Calculated results with some random noise added

Crystal  Space group  System  Theory  Remark  Result
4H-silicon carbide  -  Mg–Si defect pair (Mg<sub>Si</sub>–Si<sub>C</sub>)  approximate HSE06  -  pair binding energy for (Mg<sub>Si</sub>-Si<sub>C</sub>)[−] from Mg<sub>Si</sub>[−] + Si<sub>C</sub>[0] (energy released on pairing) 0.37 eV
beta-gallium oxide  No. 12  C–Li defect pair (C<sub>O</sub>–Li<sub>Ga</sub>)  approximate HSE06  C_O–Li_Ga(-2) has rearranged away from the named sites  pair binding energy for (C<sub>O</sub>-Li<sub>Ga</sub>)[2−] from C<sub>O</sub>[0] + Li<sub>Ga</sub>[2−] (energy released on pairing) -0.38 eV
alpha-alumina  -  C–Cu defect pair (C<sub>O</sub>–Cu<sub>i</sub>)  approximate HSE06  C_O–Cu_i(+4) may not be converged; a level of C_O–Cu_i may be missing  pair binding energy for (C<sub>O</sub>-Cu<sub>i</sub>)[4+] from C<sub>O</sub>[2+] + Cu<sub>i</sub>[2+] (energy released on pairing) 0.57 eV
zinc-blende Si<sub>0.5</sub>Ge<sub>0.5</sub>  No. 216  F–O defect pair (F<sub>i</sub>–O<sub>i</sub>), ordered alloy structure  approximate HSE06  F_i can rearrange into a lower defect  pair binding energy for Fermi level at the conduction band minimum (energy released on pairing) 0.55 eV
anatase (titanium dioxide)  -  Al–Y defect pair (Al<sub>Ti</sub>–Y<sub>Ti</sub>)  approximate HSE06  -  pair binding energy for neutral defects (energy released on pairing) 0.28 eV
A-type lanthanum oxide  -  F–Hf defect pair (F<sub>O</sub>–Hf<sub>La</sub>)  approximate HSE06  a level of F_O(0) may be missing; a level of Hf_La(0) may be missing  pair binding energy for neutral defects (energy released on pairing) 0.37 eV
monoclinic hafnium oxide  -  La–Cu defect pair (La<sub>Hf</sub>–Cu<sub>i</sub>)  approximate HSE06  -  pair binding energy for (La<sub>Hf</sub>-Cu<sub>i</sub>)[0] from La<sub>Hf</sub>[−] + Cu<sub>i</sub>[+] (energy released on pairing) 0.1 eV
wurtzite GaN  P63mc  In on Ga's site next to a vacancy of Ga  approximate HSE06  In_Ga–v_Ga can rearrange into a lower defect  pair binding energy for (In<sub>Ga</sub>-V<sub>Ga</sub>)[−] from In<sub>Ga</sub>[0] + V<sub>Ga</sub>[−] (energy released on pairing) 0.2 eV
silicon  -  Sn–H defect pair (Sn<sub>Si</sub>–H<sub>i</sub>)  approximate HSE06  -  pair binding energy for (Sn<sub>Si</sub>-H<sub>i</sub>)[+] from Sn<sub>Si</sub>[0] + H<sub>i</sub>[+] (energy released on pairing) -0.01 eV
zircon-type hafnium silicate  -  N–Si defect pair (N<sub>O</sub>–Si<sub>Hf</sub>)  approximate HSE06  N_O–Si_Hf(+4) may not be converged  pair binding energy for (N<sub>O</sub>-Si<sub>Hf</sub>)[4+] from N<sub>O</sub>[4+] + Si<sub>Hf</sub>[0] (energy released on pairing) 3.2 eV
aluminum nitride  -  C–Ge defect pair (C<sub>N</sub>–Ge<sub>Al</sub>)  approximate HSE06  -  pair binding energy for (C<sub>N</sub>-Ge<sub>Al</sub>)[+] from C<sub>N</sub>[0] + Ge<sub>Al</sub>[+] (energy released on pairing) 0.92 eV
h-BN  P63/mmc  Al on B's site next to Be on B's site  approximate HSE06  -  pair binding energy for (Al<sub>B</sub>-Be<sub>B</sub>)[+] from Al<sub>B</sub>[0] + Be<sub>B</sub>[0] + h⁺ (energy released on pairing) 0.73 eV
gallium arsenide  -  Si–vacancy defect pair (Si<sub>As</sub>–V<sub>As</sub>)  approximate HSE06  v_As can rearrange into a lower defect  pair binding energy for Fermi level at the conduction band minimum (energy released on pairing) -0.2 eV
Si2N2O  Cmc21  B on Si's site next to B on Si's site  approximate HSE06  -  pair binding energy for Fermi level at the conduction band minimum (energy released on pairing) -0.75 eV
zinc oxide  -  Cl–In defect pair (Cl<sub>O</sub>–In<sub>Zn</sub>)  approximate HSE06  -  pair binding energy for Fermi level at the valence band maximum (energy released on pairing) -0.76 eV
α-quartz silica  -  Ge–Na defect pair (Ge<sub>Si</sub>–Na<sub>i</sub>)  approximate HSE06  -  pair binding energy for Fermi level in the middle of the gap (energy released on pairing) 0.19 eV